Surrogate-model predictions for known or invented materials (not calculations):

amorphous Y-B-O (cation ratio Y:B = 55:45)
functional: ML-r2SCAN+rVV10
remark: a learned potential made the glass
elastic modulus (E): 95 GPa